AlAs<sub>0.5625</sub>P<sub>0.4375</sub>/Hg<sub>0.625</sub>Zn<sub>0.375</sub>S on GaAs(001) was studied in ML-HSE06 with spin–orbit coupling (remark: this method failed a lab check), where its conduction band offset E<sub>c</sub>(second layer) − E<sub>c</sub>(first layer) equals -1.0 eV. Zr on Y's site in YAgTe2 in P-421m was studied in ML-DD-RSH-CAM (remark: further charges may be stable), where its transition level ε(+/0) measured from the VBM equals 0.7 eV. Within ML-HSE06, Mg8Al8PS8N7 in P1 is found to have an E<sub>f</sub> of -1.3 eV per atom. Within ML-r2SCAN, GdFe<sub>4</sub>B in No. 191 is found to have an unscreened plasma frequency of 3.1 eV.